compound	symmetry	theory	result
tetragonal KN₂P	I4̄2d	ML-HSE06	optical dielectric constant 3.69
orthorhombic AlS₆Y₃	Pnnm	ML-r2SCAN	optical dielectric constant calculated with r2SCAN 6.90